Formula; Space group; Case; Method; Remark; Result
AgZn2AlPo4; I-42m; Li_Zn center, in the growth limit that most favours this defect; ML-r2SCAN+rVV10 with HSE06 band edges; further charges may be stable; formation energy with Fermi level at valence band top (charge -1) 0.6 eV
SbC2F5; Immm; -; ML-r2SCAN+rVV10 shifted to the HSE06 gap; -; refractive index at 589 nm 1.6
RbCdAuSe2; Cmme; -; ML-r2SCAN+rVV10; -; electron mass (along c) 0.4 m_e
Ba3YGa2O8; C2/m; -; ML-r2SCAN shifted to the HSE06 gap; -; refractive index at 589 nm (along c) 2.0
ordered AgInSe1.5S0.5; C2; P_i center; ML-r2SCAN+rVV10, against HSE06's band edges; -; defect's deepest level, from the nearer band edge 0.42 eV
NdNiO2(O2); P-1; -; ML-r2SCAN+U; -; highest phonon frequency 886 cm-1
ordered Rb0.5Cs1.5AuAs; Pm; temperature: 300 K; ML-r2SCAN+rVV10; -; isochoric heat capacity 1.2 MJ/(m³ K)
YNb3C3; P-31m; -; ML-r2SCAN; -; resistivity times mean free path 23 ×10⁻¹⁶ Ω m²
ZnAlRhO4; Imma; -; ML-r2SCAN; -; predicted least direct gap 1.8 eV
MgCrCo(PO4)3; Cc; -; ML-HSE06; -; electronic polarisability 23 Å³ per formula unit
LaPt2Al; R-3m; -; ML-r2SCAN; -; resistivity times mean free path along worst axis 19 ×10⁻¹⁶ Ω m²
MnRhVSe4; P1; -; ML-r2SCAN+rVV10; -; predicted least direct gap slope with log volume 1.2 eV
Er5Zr3; P63/mcm; -; ML-r2SCAN; 4f levels left out; predicted band gap with spin-orbit coupling 0.0 eV
P21/m MoTe2(001)/P-42m AgIn5Se8(001) junction; -; -; ML-r2SCAN+rVV10; -; interface dipole -0.3 eV
Cs3Na3LiAl3Ag2O9; Ama2; -; ML-r2SCAN; -; largest thickness coupling k2 0.3 %
Ti6Al24Fe3CoIr2; P3m1; -; ML-r2SCAN; -; states at Fermi level 0.35 per eV per atom
CaPdTeO6; P-31c; -; ML-r2SCAN; -; electron mass (in the ab plane) 4 m_e
ordered TbTe0.25Se0.75; P63/mmc; -; ML-r2SCAN+rVV10; -; longitudinal sound speed 4.0 km/s
Ca5Cu4Ni6O15; P-1; -; ML-HSE06, on the structure from r2SCAN+U+rVV10, of the electrons alone, at long wavelengths; -; birefringence 0.21
C6H12N4OCr; P-1; -; ML-r2SCAN+rVV10; -; distance to the next conduction band 0.1 eV
LaNi4AuGa2; R-3m; -; ML-r2SCAN; -; unscreened plasma energy of free electrons 4.3 eV
AgSn5Zn4; P4/mmm; -; ML-r2SCAN; -; mean sound speed 1.4 km/s
Mo3Au2N; P4132; neutral Va_Mo center, Mo-rich limit; ML-r2SCAN; -; unrelaxed formation energy 2.0 eV
Sr5Sn2In; I4/mcm; -; ML-r2SCAN; -; states at Fermi level 0.30 per eV per atom